# A fitted model's guesses for known or invented materials (not calculations)

Calculations on the point defect Bi_Mg in MgBi₆As₄O₂₀ (space group P1̄) with ML-r2SCAN with HSE06 band edges (remark: further charges may be stable) yield a transition level above valence band (+1/0) of 3.58 eV.
Calculations on Fe on Zn's site in BaZn(BO3)F (space group P-6) with ML-DD-RSH-CAM (remark: further charges may be stable) yield a transition level above valence band (+1/0) of 4.49 eV.
With ML-HSE06, we obtain for the point defect Sc_Mg in anti-bixbyite magnesium nitride (remark: further charges may be stable) a transition level above valence band (+1/0) of 2.71 eV.
With ML-r2SCAN with HSE06 band edges, we obtain for the point defect Cl_Se in PbCuScSe₂S (space group Cmcm) (remark: further charges may be stable) a transition level above valence band (+1/0) of 1.62 eV.
With ML-HSE06, we obtain for the point defect F_S in CeMgTl₅S₅ (space group I4̄2m) (remark: further charges may be stable) a transition level above valence band (+1/0) of 1.24 eV.
Calculations on the point defect Sᵢ in LiK₅S₈ (space group F4̄3m) with ML-DD-RSH-CAM (remark: further charges may be stable) yield a transition level above valence band (+1/0) of 1.18 eV.
With ML-r2SCAN with HSE06 band edges, we obtain for Si on B's site in KNa2BO3 (space group Pmmn) (remark: further charges may be stable) a transition level above valence band (+1/0) of 2.33 eV.
Calculations on the point defect Te_Sb in SbO(AsO₄) (space group P2₁2₁2₁) with ML-HSE06 (remark: further charges may be stable) yield a transition level above valence band (+1/0) of 3.41 eV.
Calculations on the point defect Oᵢ in IrLu₃O₆ (space group P2₁/c) with ML-DD-RSH-CAM (remark: further charges may be stable) yield a transition level above valence band (+1/0) of 0.91 eV.
With ML-r2SCAN with HSE06 band edges, we obtain for the point defect Luᵢ in Lu₂PtS₅ (space group Cmcm) (remark: further charges may be stable) a transition level above valence band (+1/0) of 1.22 eV.
With ML-r2SCAN with HSE06 band edges, we obtain for the point defect S_O in monoclinic barium orthotitanate (remark: further charges may be stable) a transition level above valence band (+1/0) of 1.41 eV.
With ML-r2SCAN with HSE06 band edges, we obtain for Sn vacancy in ZrSnO4 (space group R-3) (remark: further charges may be stable) a transition level above valence band (+1/0) of 1.63 eV.
With ML-HSE06, we obtain for the point defect V_Te in RbNa₂TlTe₂ (space group Cmcm) (remark: further charges may be stable) a transition level above valence band (+1/0) of 1.15 eV.
With ML-HSE06, we obtain for the point defect Nb_Zr in Pb₂ZrTiO₆ (PZT 50/50) (space group R3m) (remark: further charges may be stable) a transition level above valence band (+1/0) of 3.27 eV.
With ML-HSE06, we obtain for Br on O's site in CuO (space group F-43m) (remark: further charges may be stable) a transition level above valence band (+1/0) of 1.70 eV.
Calculations on the point defect Ni_Cu in CuBO₂ (space group I4̄2d) with ML-r2SCAN with HSE06 band edges (remark: further charges may be stable) yield a transition level above valence band (+1/0) of 1.46 eV.
Calculations on the point defect Ho_Ca in SrCa₃Ge₂ (space group Pmc2₁) with ML-HSE06 (remark: further charges may be stable; 4f levels left out) yield a transition level above valence band (+1/0) of 0.81 eV.
With ML-r2SCAN with HSE06 band edges, we obtain for F vacancy in CaHfF6 (space group Cmme) (remark: further charges may be stable) a transition level above valence band (+1/0) of 7.85 eV.
With ML-r2SCAN with HSE06 band edges, we obtain for Cd on Cs's site in Cs14Cd2O9 (space group P-3) (remark: further charges may be stable) a transition level above valence band (+1/0) of 1.97 eV.
Calculations on the point defect Ce_La in La₃CuGeS₇ (space group P6₃) with ML-DD-RSH-CAM (remark: further charges may be stable) yield a transition level above valence band (+1/0) of 0.54 eV.
Calculations on the point defect Baᵢ in Ba₃ScAs₃ (space group P1) with ML-DD-RSH-CAM (remark: further charges may be stable) yield a transition level above valence band (+1/0) of 1.72 eV.
Calculations on the point defect Sᵢ in Li₃SbS₄ (lithium thioantimonate) (space group I4̄2m) with ML-r2SCAN+rVV10 with HSE06 band edges (remark: further charges may be stable) yield a transition level above valence band (+1/0) of 0.80 eV.
With ML-DD-RSH-CAM, we obtain for the point defect V_O in Nb₄Cu₃ClO₁₂ (space group P3) (remark: further charges may be stable) a transition level above valence band (+1/0) of 1.95 eV.
Calculations on the point defect Te_Sb in Pa₃Rh₃Sb₄ (space group I4̄3d) with ML-HSE06 (remark: further charges may be stable) yield a transition level above valence band (+1/0) of 0.69 eV.